Output of a DFT surrogate for known or invented materials

When Al35NbN36 (P3m1) is calculated with ML-r2SCAN, the m_h is 10.5 m_0.

We ran ML-r2SCAN on Ca2Mg4Bi3As3O18 (P-1) and found that its m_h is 4.3 m_0.

When Li2U2O7 (P21/c) is calculated with ML-r2SCAN, the m_h is 3.3 m_0.

We ran ML-r²SCAN+rVV10 on MgGe3Te4 (Cmmm) and found that its m_h is 0.126 m_0.

We ran ML-r²SCAN, averaged at 300 K, over all directions on TlYS2 (R-3m) and found that its mean hole effective mass m_h* is 0.35 m_0.

When TlHgInCl2 (P21/m) is calculated with ML-r²SCAN+rVV10, the m_h is 0.53 m_0.

When Ca2NbN3 (Cmc21) is calculated with ML-r2SCAN, the m_h is 2.57 m_0.

When Rb5NaO3 (P2/m) is calculated with ML-r²SCAN+rVV10, the m_h is 8.0 m_0.

We ran ML-r²SCAN+U+rVV10 on Na8CrFe4Cl24 (P21/c) and found that its m_h is 9.9 m_0.

When Ge2(AsO4)2(SO4) (Cc) is calculated with ML-r2SCAN, the m_h is 6.5 m_0.

We ran ML-r²SCAN+rVV10 on BaAg2SiS4 (P21) and found that its m_h is 0.64 m_0.

We ran ML-r²SCAN+rVV10 on PtWSe4 (Cm) and found that its m_h is 0.97 m_0.

We ran ML-r2SCAN on ZnCaSe2 (I-42d) and found that its m_h is 1.06 m_0.

When C15H9ClMnN3O3 (P-1) is calculated with ML-r²SCAN+rVV10, the m_h is 22.5 m_0.

We ran ML-r²SCAN+rVV10 on orthorhombic Gd2TiO5 and found that its m_h is 3.12 m_0.

We ran ML-r²SCAN+rVV10 on C10H10FN2O2V (C2/c) and found that its m_h is 9.4 m_0.

We ran ML-r²SCAN+rVV10 on TiAuIn (F-43m) and found that its m_h is 1.74 m_0.

We ran ML-r2SCAN on NaLiNpF6 (P-31c) and found that its m_h is 48 m_0.

When C5H5NiPN3O (C2/c) is calculated with ML-r²SCAN+rVV10, the m_h is 6.1 m_0.

We ran ML-r²SCAN+rVV10 on In15B2As15S62F2 (P1) and found that its m_h is 5.3 m_0.

We ran ML-r²SCAN+U on VSeO4·H2O (C2/c) and found that its m_h is 10.0 m_0.

We ran ML-HSE06 with spin-orbit coupling where it matters, averaged at 300 K, over all directions on ordered Sr0.5Ca2.5Sb2 (C2/m) and found that its ⟨m_h*⟩ (HSE06) is 0.321 m_0.

We ran ML-r²SCAN+rVV10 on ZnGaAlTe2Se2 (P1) and found that its m_h is 0.58 m_0.

When Np3InSe6Br8 (P63mc) is calculated with an ML model of a calculation of effective masses (r²SCAN on HSE06's structure, without spin-orbit coupling), the mean hole effective mass m_h* is 13.1 m_0.